Predictions of a model fitted to DFT (not calculations).

Calculations on a neutral N vacancy in HfVSi3B4N (Pmn21) (N-rich chemical potentials) with ML-r²SCAN yield a defect formation enthalpy ΔHf of 3.39 eV.
Calculations on RbNiAsF6 (Aem2) with ML-r²SCAN+U yield a formation energy per atom of -2.46 eV/atom.
With ML-PBEsol, we obtain for HfMn6ZnGa2Ni14 (Cm) a bulk modulus B0 of 190 GPa.
Calculations on the (331) facet of TiSn2GeO8 (P-43m) with ML-r²SCAN+rVV10 yield an ionization energy of 7.72 eV.
With ML-r²SCAN, we obtain for Ba4Mg2Ta5Co3Ir6 (P1) a bulk modulus B0 of 87 GPa.
With ML-PBEsol, we obtain for Cr5Fe3AsIrRh2 (C2/m) a bulk modulus B0 of 255 GPa.
Calculations on Co-Hf-P-Fe glass (27 at.% Hf, 19 at.% P and 10 at.% Fe, balance Co) with ML-r²SCAN (remark: a learned potential made the glass) yield a formation energy per atom of -0.44 eV/atom.
Calculations on SrTa2O3(PO4)2 (C2/c) with ML-r²SCAN yield an ε∞ of 3.43.
Calculations on Ir5Sn7 (I4mm) with ML-PBEsol+SOC yield an intrinsic resistivity at 300 K of 80 micro-ohm cm.
With ML-r²SCAN, we obtain for europium stannate (Fd-3m) an electron effective mass of 9.4 m0.
Calculations on the (210) facet of Nd2MgS4 (Pnma) with ML-r²SCAN (remark: 4f levels left out) yield an ionization energy of 5.93 eV.
With ML-r²SCAN+U, we obtain for NaMnSmF6 (P-31c) an electron effective mass of 0.59 m0.